Rough figures, taken from calculations and perturbed at random.

In the approximate HSE description of Ca on Al's site next to Sc on Al's site in wurtzite AlN (P63mc), the binding energy (positive if they attract) (between neutral defects) is about -0.31 eV.
The value we adopt for the approximate r²SCAN segregation energy (from the interior of Ge) of O in an interfacial interstitial site of the Ge-on-Si(001) heterostructure (1.69×10¹⁴ per cm²) (remark: a nearly equal site gives another shift) is -1.6 eV.
For the binding energy (positive if they attract) (Al_Hf(-1) + H_i(+1) → Al_Hf–H_i(0)) of a complex of a H interstitial defect and an Al-for-Hf substitution in monoclinic hafnia, approximate r²SCAN yields 0.8 eV.
If approximate r²SCAN is used for migration of the Br interstitial in aluminum nitride (q = -1) (remark: r2SCAN's barrier changed by +0.30 eV from the smaller supercell to the larger, so it may not be converged in the cell's size), the resulting migration barrier (within the (0 0 1) plane) is about 1.25 eV.
If you need the metastable transition level below conduction band (-2/-3) for a complex of the O self-interstitial and a H interstitial defect in cubic yttria, approximate HSE gives 3.3 eV.
Going by approximate HSE, the top of the highest hop in which the guest moves for Mg migration by the vacancy mechanism in TiO2 (I41/amd, anatase, on Ti's site, paired with a vacancy of Ti, charge -6) (remark: The guest and the vacancy have formal charges of one sign, so they may repel, and be kept together only by the definition) should be 2.0 eV.
For Hg0.4375Mg0.5625Te/Hg0.25Mg0.75Te on CdTe(001), we find the approximate HSE06 + spin-orbit coupling electron barrier from the first layer into the second to be 0.36 eV.
System: the β-Ga2O3/β-AlGaO3 heterojunction on a (010) β-Al0.5Ga1.5O3 substrate; functional: approximate dielectric-dependent hybrid + spin-orbit coupling; electron barrier from the first layer into the second: about 0.9 eV.
For Cl in an interfacial interstitial site of the Si0.5Ge0.5/Si(111) heterostructure (0.65×10¹⁴ per cm²) (remark: the alloy is an ordered stand-in), approximate r²SCAN gives the segregation energy (from the interior of Si0.5Ge0.5) as 0.01 eV.
Evaluating the metastable transition level below conduction band (0/-1) for a complex of a missing O atom and a F-for-O substitution in HZO (Pc, an ordered alloy) with approximate HSE gives about 0.67 eV.
As for migration of the B interstitial in yttrium oxyfluoride (R-3m, rhombohedral, q = -1) (remark: At the lowest form the closed shell isn't the lowest electronic state), the migration barrier (within the (0 0 1) plane) with approximate r²SCAN comes out at about 0.77 eV.
The short answer is that the approximate r²SCAN+rVV10 work of separation for a Cu(111) coating on rutile-structured GeO2(110) (remark: this method failed a lab check: a work of adhesion's change between two substrates) is 1.24 J/m².
The entry for the YIr/AlGaN2(000-1) interface (remark: this method failed its lab check) records the approximate r²SCAN with HSE06 band edges hole barrier as about 2.4 eV.
As for a complex of a N-for-O substitution and a F-for-O substitution in A-lanthana (remark: the host may rearrange around F_O–N_O(+5); F_O–N_O(+5) may not be converged; N_O(+4) may not be converged), the binding energy (positive if they attract) (F_O(+1) + N_O(+4) → F_O–N_O(+5)) with approximate r²SCAN comes out at -0.4 eV.
